Estimates, from a fitted model

For each compound: ML-estimated heat of formation [eV per atom]; ML-estimated shear modulus [GPa]
Hf0.95Nb0.05N0.8: -1.78, 147
CeS2O8: -2.11, 19.6
BeNdCl5: -2.27, 13.2
MoH2: 0.01, 80
Ta5Ge4: -0.38, 100
Pd8Ta: -0.28, 68
CuSr: -0.06, 9.9
Li9N1.43S2.57: -1.05, 38.9
P2MoGa: -0.52, 76
TiAu3.92Bi0.08: -0.26, 38.9
Be2CaI6: -1.05, 6.7
LaH5: -0.39, 27.0
Al12O19Sr: -3.48, 120
GdCu3 (P63/mmc): -0.17, 30.9
Li2TlI5: -0.86, 5.4
Na3GaAs2 (Ia-3): -0.54, 16.2